Learned estimates of DFT results for possibly hypothetical materials (not first-principles results):

Calculations on a Tl-site vacancy in Rb₅Se₄Tl [No. 11] (Δμ at the growth limit of lowest defect ΔH_f) with ML-r2SCAN+rVV10 with HSE06 band edges (remark: further charges may be stable) yield a formation energy with the Fermi level at midgap of 1.2 eV.
Calculations on an O-site vacancy in Mo₂O₈Zr [No. 12] (Δμ at the growth limit of lowest defect ΔH_f) with ML-r2SCAN+rVV10 with HSE06 band edges (remark: further charges may be stable) yield a formation energy with the Fermi level at midgap of 0.5 eV.
Calculations on Na-site Yb in BeCaF₁₀Na₃Tl [No. 102] (Δμ at the growth limit of lowest defect ΔH_f) with ML-r2SCAN with HSE06 band edges (remark: further charges may be stable) yield a formation energy with the Fermi level at midgap of 0.5 eV.
With ML-r2SCAN+rVV10 with HSE06 band edges, we obtain for a Np antisite on the Cu site in CsCuNpTe₃ [No. 63] (Δμ at the growth limit of lowest defect ΔH_f) (remark: further charges may be stable) a formation energy with the Fermi level at midgap of 1.6 eV.
Calculations on Sm-site Mg in tetragonal O₄SmV [No. 141] (Δμ at the growth limit of lowest defect ΔH_f) with ML-r2SCAN with HSE06 band edges (remark: further charges may be stable) yield a formation energy with the Fermi level at midgap of 1.6 eV.
Calculations on the Na interstitial in CdCu₂GeSeTe₃ [No. 8] with an ML model of the study of a defect (r2SCAN+rVV10, against HSE06's band edges) (remark: further charges may be stable) yield a mid-gap defect formation energy in the most favourable chemical-potential limit of 1.2 eV.
With ML-r2SCAN with HSE06 band edges, we obtain for a N antisite on the Al site in AlCa₃N₃ [No. 176] (Δμ at the growth limit of lowest defect ΔH_f) (remark: further charges may be stable) a formation energy with the Fermi level at midgap of 3.8 eV.
Calculations on O on S's site in InPS4 [I-4] (in the growth that favours it most) with ML-r2SCAN with HSE06 band edges (remark: further charges may be stable) yield a formation energy with the Fermi level at midgap of 0.5 eV.
With ML-r2SCAN with HSE06 band edges, we obtain for a Te-site vacancy in S₄Sn₅Te [No. 36] (Δμ at the growth limit of lowest defect ΔH_f) (remark: further charges may be stable) a formation energy with the Fermi level at midgap of 1.3 eV.
With ML-r2SCAN+rVV10 with HSE06 band edges, we obtain for S-site I in GeS₂ [No. 14] (Δμ at the growth limit of lowest defect ΔH_f) (remark: further charges may be stable) a formation energy with the Fermi level at midgap of 1.5 eV.
Calculations on vanadium-site Sn in N₃Sr₂V [No. 15] (Δμ at the growth limit of lowest defect ΔH_f) with ML-r2SCAN with HSE06 band edges (remark: further charges may be stable) yield a formation energy with the Fermi level at midgap of 2.1 eV.
Calculations on the H interstitial in B₂HfO₅ [No. 14] with an ML model of the study of a defect (r2SCAN, against HSE06's band edges, with one trapped carrier's self-interaction removed) (remark: further charges may be stable) yield a mid-gap defect formation energy in the most favourable chemical-potential limit of 1.5 eV.
Calculations on interstitial O in FeInReO6 [P-421m] (in the growth that favours it most) with ML-r2SCAN with HSE06 band edges (remark: further charges may be stable) yield a formation energy with the Fermi level at midgap of 2.4 eV.
Calculations on interstitial O in Nd2Si3O9 [P63/mcm] (in the growth that favours it most) with ML-r2SCAN with HSE06 band edges (remark: further charges may be stable) yield a formation energy with the Fermi level at midgap of 1.9 eV.
Calculations on Al on Ge's site in TiPtGe [F-43m] (in the growth that favours it most) with ML-r2SCAN with HSE06 band edges (remark: further charges may be stable) yield a formation energy with the Fermi level at midgap of -0.2 eV.
With ML-r2SCAN with HSE06 band edges, we obtain for Ni on Zn's site in BeZnSi2P4 [I-4] (in the growth that favours it most) (remark: further charges may be stable) a formation energy with the Fermi level at midgap of 0.8 eV.